Estimates, from a fitted model

Each compound, then its ML-estimated elastic stiffness constant C44 [GPa]
Al₂NiSTi₃: 100
ordered K₀.₅Rb₀.₅Br: 4.41
Al₀.₀₂Ca₂.₉₉Fe₁.₉₈Mg₀.₀₁O₁₂Si₃: 83
Cs2NaBiBr6: 8.2
CeF₆Rb₂: 11.9
FNdTe: 38.6
BeSn₂: 29.8
Nd₀.₇La₀.₃: 15.8
PbMg₀.₅₂Ta₀.₄₈O₃: 82
LaN₆: 17.1
CuGa [Pm-3m]: 59
Ta₀.₆₃Ti₀.₃₇: 30.8
CuSe₂Zn: 29.2
V₀.₈Cr₀.₂: 40.5
Si₀.₇₅Sn₀.₂₅: 59
BLi₁₂NbO₁₉Te₃: 62